Estimated by a model fitted to DFT

Formula & Symmetry & Case & Functional & Kinetic barrier to long-range diffusion [eV] \\
\hline
SiC & F-43m & -2 state of vacancy-assisted F on Si sites (with V_Si), 3C & ML-estimated r2SCAN & 5.38 \\